{"formula": "lanthanum bismuth oxide LaBiO3", "sg": "R-3", "xc": "ML-r2SCAN and HSE06", "refractive index": 2.2}
{"formula": "GdSbO3", "sg": "R-3", "xc": "ML-HSE06", "refractive index": 2.0}
{"formula": "Li4In4TeS7", "sg": "P63/mmc", "xc": "ML-r2SCAN, of the electrons alone, at long wavelengths", "refractive index": 2.5}
{"formula": "Rb6SCl4", "sg": "P4/mnc", "xc": "ML-HSE06", "refractive index": 1.58}
{"formula": "Ca2Y2GaCu4BiSe9", "sg": "Pc", "xc": "ML-r2SCAN and r2SCAN+rVV10", "refractive index": 3.0}
{"formula": "Si6H15BrI3NaO3", "sg": "P31c", "xc": "ML-HSE06", "refractive index": 1.7}
{"formula": "GeTi2O6", "sg": "Cm", "xc": "ML-HSE06", "refractive index": 2.1}
{"formula": "RbHo2Cu3S5", "sg": "Cmcm", "xc": "ML-r²SCAN", "refractive index": 2.7}
{"formula": "Nd3CuTeO9", "sg": "P4bm", "xc": "ML-r2SCAN and HSE06", "refractive index": 2.1}
{"formula": "thallium titanium selenide Tl2TiSe3", "sg": "P21/m", "xc": "ML-HSE06", "refractive index": 3.3}
{"formula": "indium yttrium nitride InYN2", "sg": "Pna21", "xc": "ML-HSE06", "refractive index": 2.4}
{"formula": "Rh2(WO4)3", "sg": "R-3", "xc": "ML-r²SCAN", "refractive index": 2.2}